A fitted model's guesses for real and hypothetical materials (not calculations)

With ML-r2SCAN+rVV10, we obtain for AgPt2FeSe6 (P-31m) a shear modulus G of 21.7 GPa.
Calculations on PbMgHgF6 (P-31c) with ML-r2SCAN yield a me* of 0.88 m0.
Calculations on a Mn2In3(01-12) slab (P-3m1) with ML-r2SCAN yield a work function φ of 4.18 eV.
Calculations on Cr4GeS8 (F-43m) with ML-r2SCAN yield a hole effective mass mh* of 2.61 m0.
Calculations on Ac2Mg6V2Ge2O15 (Pnma) with ML-r2SCAN yield a directionally averaged lattice thermal conductivity κl at 300 K for a monoisotopic composition (Peierls–Boltzmann equation, r2SCAN) of 3.2 W/(m·K).
With an ML model of a learned potential, we obtain for amorphous Sb48Se52 a mass density ρm of 5.33 g/cm³.
Calculations on Zn as a dilute alloying solute in Co (cobalt) (P63/mmc) with ML-r2SCAN yield an enthalpy of solution from the pure element of 0.11 eV.
With ML-r2SCAN and r2SCAN+rVV10, we obtain for NaSrP (P-62m) a static dielectric constant ε0 of 14.6.
With ML-HSE06, we obtain for Ce3YMg4Fe8O24 (R-3) an ion-clamped dielectric constant of 6.26.
Calculations on AlRhBr6 (C2) with ML-r2SCAN+rVV10 yield a me* of 2.33 m0.
With ML-r2SCAN with HSE06 band edges, we obtain for a V_P center in LiCaP (I-43d) (in the growth limit that most favours this defect) (remark: further charges may be stable) a ΔHf (EF = E_VBM + Eg/2) of 0.47 eV.
Calculations on amorphous Si46N42C12 (2.881 g/cm3) with ML-r2SCAN+rVV10 (remark: a learned potential made the glass) yield an elastic modulus of 262 GPa.